* monolayer WSi2N4 on Os(10-10): ML-r2SCAN+rVV10 with HSE06 band edges (remark: this method failed a lab check) ΦBn 1.12 eV
* monolayer InSe on TiC(100): ML-r2SCAN+rVV10 with HSE06 band edges (remark: this method failed a lab check) ΦBn 0.49 eV
* monolayer ZrNCl on Ta(110): ML-r2SCAN+rVV10 with HSE06 band edges (remark: this method failed a lab check) ΦBn -0.05 eV
* Nb2CS2 contact to 1L tin diselenide: ML-r2SCAN+rVV10 with HSE06 band edges (remark: this method failed a lab check) ΦBn 0.64 eV
* silver(100) contact to 1L platinum diselenide: ML-r2SCAN+rVV10 with HSE06 band edges (remark: this method failed a lab check) ΦBn 0.75 eV
* rhodium(110) contact to 1L molybdenum diselenide: ML-r2SCAN+rVV10 with HSE06 band edges (remark: this method failed a lab check) ΦBn 0.87 eV
* monolayer Bi2Te3 on Nb(110): ML-r2SCAN+rVV10 with HSE06 band edges (remark: this method failed a lab check) ΦBn -0.62 eV
* copper(111) contact to 1L palladium disulfide: ML-r2SCAN+rVV10 with HSE06 band edges (remark: this method failed a lab check) ΦBn 0.58 eV